ZnHo4Sb4S in R3m, (11-20) surface / ML-r2SCAN / OH adsorption energy (r2SCAN) -1.7 eV
(01-12)-oriented BaPd surface in P3m1, No. 156 / ML-RPBE / RPBE adsorption energy of H -0.3 eV
(10-12)-oriented Ir7Be4Pb surface in P3m1, No. 156 / ML-RPBE / RPBE adsorption energy of H -0.6 eV
(0001)-oriented Mg2Te3 surface in R-3m, No. 166 / ML-RPBE / RPBE adsorption energy of H 0.6 eV
(312)-oriented Nb3As2 surface in P4/m, No. 83 / ML-RPBE / RPBE adsorption energy of O -1.7 eV
(0001)-oriented LuTc2 Laves phase surface / ML-RPBE / RPBE adsorption energy of C 1.7 eV
(01-12)-oriented Al2Y5N3 surface in R-3m, No. 166 / ML-r2SCAN / E_ads(O) from r2SCAN -3.0 eV
(110)-oriented TaNi5Rh2 surface in Cmmm, No. 65 / an ML model of the study of adsorption in HSE06 (starting from r2SCAN's structures) / HSE06 adsorption energy of H -0.8 eV
(123)-oriented Sr3Cu5Zn6 surface in Immm, No. 71 / ML-RPBE / RPBE adsorption energy of O -1.1 eV
(001)-oriented EuCo5 surface in Cmcm, No. 63 / ML-r2SCAN / E_ads(C) from r2SCAN 1.9 eV
carbon dioxide (CO2) in P4_2/nmc, No. 137, (102) facet / an ML model of the study of adsorption in HSE06 (starting from r2SCAN's structures) / HSE06 adsorption energy of F 2.3 eV
(10-12)-oriented MgSn4C2N3 surface in P6_3/mmc, No. 194 / ML-r2SCAN / E_ads(H) from r2SCAN -1.0 eV
MgZn3Ni4Sn4 in P4/mmm, (110) surface / ML-RPBE / RPBE-calculated adsorption energy E_ads for CO -1.3 eV
La3V2H in Immm, (010) surface / an ML model of the study of adsorption in HSE06 (starting from r2SCAN's structures) / HSE06 adsorption energy of Cl -3.0 eV
(001)-oriented Ba5Ge4 surface in P4_12_12, No. 92 / ML-r2SCAN / E_ads(H) from r2SCAN -0.4 eV
La3Y2Mg2 in P6322, (21-30) surface / ML-RPBE / RPBE-calculated adsorption energy E_ads for CO -2.5 eV
baria (BaO) in Fm-3m, No. 225, (100) facet / an ML model of the study of adsorption in HSE06+D4 (starting from r2SCAN's structures) / energy change on fluorine adsorption using the HSE06 hybrid functional with Grimme's D4 dispersion 0.5 eV
(010)-oriented ordered LiSrSb0.75As0.25 surface in Pmc2_1, No. 26 / an ML model of the study of adsorption in HSE06+D4 (starting from r2SCAN's structures) / energy change on hydrogen adsorption using the HSE06 hybrid functional with Grimme's D4 dispersion 0.2 eV
ScMn2O4 in I41/amd, (110) surface / ML-RPBE / RPBE adsorption energy of Cl -0.7 eV
(100)-oriented MgIn2SiN4 surface in Pmn2_1, No. 31 / ML-r2SCAN / E_ads(H) from r2SCAN -1.2 eV
(0001)-oriented FeSi3 surface in P6_3/mmc, No. 194 / an ML model of the study of adsorption in HSE06 (starting from r2SCAN's structures) / HSE06 adsorption energy of H -0.4 eV
Sc8As3PSe4 in Cmme, (201) surface / ML-RPBE / RPBE adsorption energy of H 0.4 eV
(310)-oriented CaAu4Ge2 surface in C2/m, No. 12 / ML-RPBE / RPBE adsorption energy of H 0.1 eV
(111)-oriented Co2IrS4 surface in Fd-3m, No. 227 / ML-r2SCAN / NH3 adsorption energy (r2SCAN) -1.3 eV
(100)-oriented K2InCl5 surface in P4/mmm, No. 123 / ML-RPBE / RPBE adsorption energy of Cl 1.1 eV
YNi2Sc2 in P4/nmm, (110) surface / ML-r2SCAN / E_ads(H) from r2SCAN -1.1 eV
(010)-oriented BaSiN2 surface in Pna2_1, No. 33 / ML-RPBE / RPBE-calculated adsorption energy E_ads for OH -0.4 eV
(01-1)-oriented La2NdZn6As2Ir3 surface in P-1, No. 2 / ML-r2SCAN / E_ads(H) from r2SCAN -0.6 eV
(100)-oriented Th4Ge3S surface in I4/mmm, No. 139 / an ML model of the study of adsorption in HSE06 (starting from r2SCAN's structures) / HSE06 adsorption energy of H 0.0 eV
(010)-oriented CuNiSe2 surface in Pc, No. 7 / ML-RPBE / RPBE adsorption energy of H 0.1 eV
(101)-oriented LaZrSb2 surface in P4/nmm, No. 129 / ML-RPBE / RPBE adsorption energy of O -2.3 eV
(001)-oriented TlCeAuSe3 surface in Cmcm, No. 63 / an ML model of the study of adsorption in HSE06+D4 (starting from r2SCAN+rVV10's structures) / adsorption energy E_ads of CO calculated using HSE06 with the D4 dispersion correction -0.4 eV